Predictions of a model fitted to DFT for materials that may not exist.

At the ML-r2SCAN level, Sn2SrO3 in P-3m1 shows a hole effective mass mh* of 0.74 mₑ.

According to ML-r²SCAN+rVV10 with HSE06 band edges, Pd(111) on KBr(110) (rock salt structure) has an n-SBH of 2.54 eV.

At the ML-r2SCAN level, Si5O2N13 (001) in Pm shows a surface formation energy of 0.38 J/m^2.

According to ML-r2SCAN, a dilute solid solution of magnesium in Ru (ruthenium) in P63/mmc has an E_sol relative to the pure solute element of 0.97 eV.